ML-r²SCAN and PBEsol+U gives Ag2MnSnSe4 (space group Pmn21) a second-order elastic constant C66 of 11.2 GPa.
ML-r²SCAN gives La3MgSi2 (space group No. 62) a second-order elastic constant C66 of 36.5 GPa.
ML-r²SCAN predicts that CrW (space group No. 65) has a second-order elastic constant C66 of 131.2 GPa.
ML-r²SCAN gives LaAgGe5S8 (space group No. 25) a second-order elastic constant C66 of 26.5 GPa.
ML-r²SCAN gives Ca5Pt2Sb (space group No. 140) a second-order elastic constant C66 of 28.3 GPa.
ML-r²SCAN gives Zr5Au2Sb (space group I4/mcm) a second-order elastic constant C66 of 45.0 GPa.
ML-r²SCAN gives HfV5Al7 (space group Imm2) a second-order elastic constant C66 of 93.0 GPa.
ML-r²SCAN+rVV10 gives La6AgRh (space group No. 12) a second-order elastic constant C66 of 15.8 GPa.
ML-r²SCAN predicts that Cr2EuO7F (space group Cmmm) has a second-order elastic constant C66 of 14.9 GPa.
ML-r²SCAN gives Zr2Fe3Pd15 (space group P4/mmm) a second-order elastic constant C66 of 97.6 GPa.
ML-r²SCAN+U predicts that MgTi2O4 (space group No. 74) has a second-order elastic constant C66 of 49.0 GPa.
ML-r²SCAN predicts that La14Mg4In3Pt2 (space group C2/m) has a second-order elastic constant C66 of 19.8 GPa.
ML-r²SCAN+U gives Te2MnMoO6 (space group No. 2) a second-order elastic constant C66 of 30.2 GPa.
ML-r²SCAN+rVV10 gives BaAlCu (space group No. 11) a second-order elastic constant C66 of 14.3 GPa.
ML-r²SCAN predicts that Li2PtS3 (space group No. 15) has a second-order elastic constant C66 of 39.2 GPa.
ML-r²SCAN predicts that SnNb8 (space group No. 12) has a second-order elastic constant C66 of 41.4 GPa.
ML-r²SCAN gives HfWO4 (space group I-4m2) a second-order elastic constant C66 of 72.6 GPa.
ML-r²SCAN predicts that MgCu5In2 (space group No. 123) has a second-order elastic constant C66 of 14.3 GPa.
ML-r²SCAN+U predicts that SrBe2O3(O2) (space group No. 59) has a second-order elastic constant C66 of 55.7 GPa.
ML-r²SCAN gives Sr2Ni5B4 (space group No. 12) a second-order elastic constant C66 of 60.1 GPa.
ML-r²SCAN+U+rVV10 predicts that C6H10PbNiO11 (space group No. 9) has a second-order elastic constant C66 of 14.0 GPa.
ML-r²SCAN gives GaLa (space group Fddd) a second-order elastic constant C66 of 31.5 GPa.
ML-r²SCAN+rVV10 gives Ta2S8I (space group I422) a second-order elastic constant C66 of 7.9 GPa.
ML-r²SCAN gives Ca4La6O13 (space group No. 38) a second-order elastic constant C66 of 55.7 GPa.
ML-r²SCAN predicts that Sr3IrO6 (space group No. 14) has a second-order elastic constant C66 of 68.2 GPa.
ML-r²SCAN+rVV10 and r²SCAN predicts that Li2TeSe2S (space group No. 9) has a second-order elastic constant C66 of 14.4 GPa.
ML-r²SCAN gives TiAu4Ag2 (space group C2/m) a second-order elastic constant C66 of 53.5 GPa.
ML-r²SCAN predicts that LuCr2Ir2 (space group No. 139) has a second-order elastic constant C66 of 74.9 GPa.
ML-r²SCAN+U and HSE06 predicts that MgW4O8 (space group No. 6) has a second-order elastic constant C66 of 89.7 GPa.
ML-r²SCAN gives Ca5La5LuCoGe6 (space group No. 44) a second-order elastic constant C66 of 39.1 GPa.
ML-r²SCAN gives Al10Cu3Ge6Pt5 (space group No. 4) a second-order elastic constant C66 of 55.6 GPa.
ML-r²SCAN+rVV10 gives LaMgInTe3 (space group Cmcm) a second-order elastic constant C66 of 12.9 GPa.